Machine-learning estimates, not calculations

With estimated r²SCAN+rVV10, we obtain for rock salt-type TiC(001) covered by TiAl(101) (remark: this method has passed no lab check, and failed one on pairs that react) a work of interfacial separation per unit area of 2.89 J m⁻².